Estimates from a network trained on simulations for materials that may not exist (not simulated directly):

formula; symmetry; theory; result
Fe7(AsO4)6; P-1; ML-HSE; ε_∞ 3.76
monoclinic AgHgBr3 (silver mercury bromide); #11; ML-HSE; ε_∞ 4.21
monoclinic CaSc2ZrS6 (calcium scandium zirconium sulfide); #12; ML-r²SCAN; electronic dielectric permittivity ε_el (r2SCAN meta-GGA) 6.23
Tm2GeO5; P21/c; ML-r²SCAN; ε_∞ 3.66
orthorhombic K2MgV2SnO9; #24; ML-r2SCANh; ε_∞ 2.93
rhombohedral ScGe3N5; #166; ML-r²SCAN; electronic dielectric permittivity ε_el (r2SCAN meta-GGA) 5.96
pyrochlore Tm2Mn2O7; -; ML-r2SCAN+U and HSE06; ε_∞ 5.95
triclinic CaCu2GeSeS3; #1; ML-HSE; ε_∞ 6.06